{"formula": "bismuth(0001) on lanthanum aluminate (10−10)", "xc": "ML-r2SCAN+rVV10 with HSE06 band edges", "ΦBn [eV]": 2.05}